Output of a DFT surrogate (not calculations).

Cd(0001) on Li2O(111) (antifluorite structure) | ML-r2SCAN+rVV10 (remark: this method failed a lab check) | ideal work of separation (W_sep): 0.45 J m-2
CsLaTa2O7 (P4/mmm) | ML-HSE06 | estimated E_gap: 3.69 eV